Learned estimates of DFT results for known or invented materials

compound  symmetry  functional  mean electron mass [m_e]
Ba$_{2}$VO(SeO$_{4}$)$_{2}$  C2/c  ML-r²SCAN+U  12.8
HgGa2S4  Fd-3m  ML-DFT (r2SCAN)  0.138